{"formula": "Sr6In3Pd5Rh10", "sg": "Pbam", "xc": "ML-r²SCAN", "imaginary part of the interband dielectric function at 5 eV": 4.97}
{"formula": "zirconium nickel platinum germanide (Zr3NiPt2Ge3)", "sg": "P-62m, No. 189", "xc": "ML-r²SCAN", "imaginary part of the interband dielectric function at 5 eV": 11.0}
{"formula": "Sr2AsNb4O9", "sg": "P4/mmm, No. 123", "xc": "ML-r²SCAN", "imaginary part of the interband dielectric function at 5 eV": 3.52}
{"formula": "Ti3ZrSi2", "sg": "P312", "xc": "ML-r²SCAN", "imaginary part of the interband dielectric function at 5 eV": 9.2}
{"formula": "V2Sn2O5S2", "sg": "I4/mmm, No. 139", "xc": "ML-r²SCAN", "imaginary part of the interband dielectric function at 5 eV": 6.43}
{"formula": "molybdenum platinum germanide (MoPt2Ge3)", "sg": "Pmc21, No. 26", "xc": "ML-r²SCAN", "imaginary part of the interband dielectric function at 5 eV": 13.9}
{"formula": "Nd2Ni3CoGa4", "sg": "P-4m2", "xc": "ML-r²SCAN", "imaginary part of the interband dielectric function at 5 eV": 7.28}
{"formula": "Hf6CrAl2 intermetallic", "sg": "P-62m, No. 189", "xc": "ML-r²SCAN", "imaginary part of the interband dielectric function at 5 eV": 8.30}
{"formula": "MgMnZn3 intermetallic", "sg": "Cmcm, No. 63", "xc": "ML-r²SCAN", "imaginary part of the interband dielectric function at 5 eV": 4.49}
{"formula": "Y5Rh4In", "sg": "P4/mmm", "xc": "ML-r²SCAN", "imaginary part of the interband dielectric function at 5 eV": 9.1}
{"formula": "SmCo3Cu2Pd2 intermetallic", "sg": "P63mc, No. 186", "xc": "ML-r²SCAN", "imaginary part of the interband dielectric function at 5 eV": 6.38}
{"formula": "Al2Sn4Bi9Pd12 intermetallic", "sg": "Cmme, No. 67", "xc": "ML-r²SCAN", "imaginary part of the interband dielectric function at 5 eV": 6.49}
{"formula": "lanthanum magnesium phosphide (LaMgP2)", "sg": "I4/mmm, No. 139", "xc": "ML-r²SCAN", "imaginary part of the interband dielectric function at 5 eV": 10.0}
{"formula": "TiZn2 intermetallic", "sg": "I41/amd, No. 141", "xc": "ML-r²SCAN", "imaginary part of the interband dielectric function at 5 eV": 12.3}
{"formula": "BaLi2MgCu intermetallic", "sg": "P4/mmm, No. 123", "xc": "ML-r²SCAN", "imaginary part of the interband dielectric function at 5 eV": 2.41}
{"formula": "niobium vanadium iron selenide (NbVFe4Se8)", "sg": "C2/m, No. 12", "xc": "ML-r²SCAN", "imaginary part of the interband dielectric function at 5 eV": 7.00}
{"formula": "Hf2ZrNb intermetallic", "sg": "P4/mmm, No. 123", "xc": "ML-r²SCAN", "imaginary part of the interband dielectric function at 5 eV": 10.4}
{"formula": "Ni11SrBaSb6As", "sg": "P63/mmc, No. 194", "xc": "ML-r²SCAN", "imaginary part of the interband dielectric function at 5 eV": 8.03}
{"formula": "La3Pt7Ag2", "sg": "R-3m", "xc": "ML-r²SCAN", "imaginary part of the interband dielectric function at 5 eV": 7.44}
{"formula": "La2Ni3Ga6 intermetallic", "sg": "P-62m, No. 189", "xc": "ML-r²SCAN", "imaginary part of the interband dielectric function at 5 eV": 8.19}
{"formula": "terbium hafnium germanide (Tb2HfGe2)", "sg": "C2/m, No. 12", "xc": "ML-r²SCAN", "imaginary part of the interband dielectric function at 5 eV": 9.6}
{"formula": "Zr3B8Mo2P4Pd", "sg": "P63/mmc, No. 194", "xc": "ML-r²SCAN", "imaginary part of the interband dielectric function at 5 eV": 10.6}
{"formula": "Sc2Li4CuSn intermetallic", "sg": "R-3m, No. 166", "xc": "ML-r²SCAN", "imaginary part of the interband dielectric function at 5 eV": 6.88}
{"formula": "Mg6RhO8", "sg": "Cmmm", "xc": "ML-r²SCAN", "imaginary part of the interband dielectric function at 5 eV": 1.44}
{"formula": "Hf3ZrTi2MnCo3Ni2", "sg": "Imm2", "xc": "ML-r²SCAN", "imaginary part of the interband dielectric function at 5 eV": 10.2}
{"formula": "europium rhodium silicide (EuRh3Si)", "sg": "Pm-3m, No. 221", "xc": "ML-r²SCAN", "imaginary part of the interband dielectric function at 5 eV": 7.57}
{"formula": "LaMg3ZnCu intermetallic", "sg": "Cmmm, No. 65", "xc": "ML-r²SCAN", "imaginary part of the interband dielectric function at 5 eV": 4.53}
{"formula": "HfPd2Au intermetallic", "sg": "I4/mmm, No. 139", "xc": "ML-r²SCAN", "imaginary part of the interband dielectric function at 5 eV": 10.3}
{"formula": "Pa3CoGe", "sg": "C2/m", "xc": "ML-r²SCAN", "imaginary part of the interband dielectric function at 5 eV": 11.5}
{"formula": "LaYSc intermetallic", "sg": "P3m1, No. 156", "xc": "ML-r²SCAN", "imaginary part of the interband dielectric function at 5 eV": 3.65}
{"formula": "La2ZrZn intermetallic", "sg": "P4mm, No. 99", "xc": "ML-r²SCAN", "imaginary part of the interband dielectric function at 5 eV": 5.16}
{"formula": "Hf2MoAu intermetallic", "sg": "P4/mmm, No. 123", "xc": "ML-r²SCAN", "imaginary part of the interband dielectric function at 5 eV": 10.7}